{"formula": "junction between In0.8125Ga0.1875P and ZnS0.3125Te0.6875 on a (110) GaAs substrate", "xc": "ML-HSE06 + SOC", "remark": "this method failed a lab check", "valence band offset of In0.8125Ga0.1875P with respect to ZnS0.3125Te0.6875 [eV]": -0.25}
{"formula": "junction between Si0.21875Ge0.78125 and Si0.1875Ge0.8125 on a (110) Ge substrate", "xc": "ML-HSE06 + SOC", "remark": "this method failed a lab check", "valence band offset of Si0.21875Ge0.78125 with respect to Si0.1875Ge0.8125 [eV]": -0.02}
{"formula": "junction between Si0.4375Ge0.5625 and Si0.84375Ge0.0625Sn0.09375 on a (110) Si0.5Ge0.5 substrate", "xc": "ML-HSE06 + SOC", "remark": "this method failed a lab check", "valence band offset of Si0.4375Ge0.5625 with respect to Si0.84375Ge0.0625Sn0.09375 [eV]": 0.12}
{"formula": "junction between AlAs0.3125Sb0.6875 and GaAs0.125Sb0.875 on a (001) InAs substrate", "xc": "ML-HSE06 + SOC", "remark": "this method failed a lab check", "valence band offset of AlAs0.3125Sb0.6875 with respect to GaAs0.125Sb0.875 [eV]": -0.53}
{"formula": "junction between Hg0.6875Mg0.3125Se and MgS0.625Te0.375 on a (110) CdTe substrate", "xc": "ML-HSE06 + SOC", "remark": "this method failed a lab check", "valence band offset of Hg0.6875Mg0.3125Se with respect to MgS0.625Te0.375 [eV]": 0.20}
{"formula": "junction between Hg0.0625Mg0.9375Te and gallium phosphide on a (110) InSb substrate", "xc": "ML-HSE06 + SOC", "remark": "this method failed a lab check", "valence band offset of Hg0.0625Mg0.9375Te with respect to GaP [eV]": -1.00}
{"formula": "junction between In0.5625Ga0.4375Sb and In0.75Al0.25As on a (001) In0.6875Al0.3125As substrate", "xc": "ML-HSE06 + SOC", "remark": "this method failed a lab check", "valence band offset of In0.5625Ga0.4375Sb with respect to In0.75Al0.25As [eV]": 1.09}
{"formula": "junction between In0.375Ga0.625As and In0.5Al0.5As0.0625P0.9375 on a (001) In0.375Al0.625As substrate", "xc": "ML-HSE06 + SOC", "remark": "this method failed a lab check", "valence band offset of In0.375Ga0.625As with respect to In0.5Al0.5As0.0625P0.9375 [eV]": 0.60}
{"formula": "junction between Al0.5625Ga0.4375As and In0.25Al0.625Ga0.125P on a (001) GaAs substrate", "xc": "ML-HSE06 + SOC", "remark": "this method failed a lab check", "valence band offset of Al0.5625Ga0.4375As with respect to In0.25Al0.625Ga0.125P [eV]": 0.46}
{"formula": "Si/Si0.21875Ge0.6875Sn0.09375 on Si0.59Ge0.41(001)", "xc": "ML-HSE06 + SOC", "remark": "this method failed a lab check", "valence band offset of Si with respect to Si0.21875Ge0.6875Sn0.09375 [eV]": -0.84}
{"formula": "junction between gallium antimonide and In0.5Al0.5As0.25P0.75 on a (001) AlAs substrate", "xc": "ML-HSE06 + SOC", "remark": "this method failed a lab check", "valence band offset of GaSb with respect to In0.5Al0.5As0.25P0.75 [eV]": 1.67}
{"formula": "junction between indium arsenide and AlAs0.75P0.25 on a (001) In0.375Ga0.625As substrate", "xc": "ML-HSE06 + SOC", "remark": "this method failed a lab check", "valence band offset of InAs with respect to AlAs0.75P0.25 [eV]": 0.68}
{"formula": "junction between In0.625Al0.375P0.375Sb0.625 and In0.25Ga0.75As0.25Sb0.75 on a (001) In0.375Ga0.625As substrate", "xc": "ML-HSE06 + SOC", "remark": "this method failed a lab check", "valence band offset of In0.625Al0.375P0.375Sb0.625 with respect to In0.25Ga0.75As0.25Sb0.75 [eV]": -0.28}
{"formula": "junction between indium arsenide and Al0.5625Ga0.4375As0.4375Sb0.5625 on a (001) GaP substrate", "xc": "ML-HSE06 + SOC", "remark": "this method failed a lab check", "valence band offset of InAs with respect to Al0.5625Ga0.4375As0.4375Sb0.5625 [eV]": -0.16}
{"formula": "In0.125Ga0.875As/Hg0.0625Mg0.9375S on In0.875Al0.125As(001)", "xc": "ML-HSE06 + SOC", "remark": "this method failed a lab check", "valence band offset of In0.125Ga0.875As with respect to Hg0.0625Mg0.9375S [eV]": 2.00}
{"formula": "junction between In0.875Ga0.125As and In0.4375Al0.5625As0.3125Sb0.6875 on a (001) In0.875Al0.125As substrate", "xc": "ML-HSE06 + SOC", "remark": "this method failed a lab check", "valence band offset of In0.875Ga0.125As with respect to In0.4375Al0.5625As0.3125Sb0.6875 [eV]": -0.35}